Surrogate-model predictions

wurtzite GaN, N monovacancy paired with a single S atom replacing N at nearest-neighbour distance; surrogate HSE06; pair binding energy for a Fermi level at the conduction band's bottom 1.03 eV